Machine-learning estimates, not calculations

Pm-3m SmRh(110) on Fddd TiSi2(111)
functional: ML-estimated r2SCAN+rVV10
ideal work of separation (W_sep): 2.85 J/m2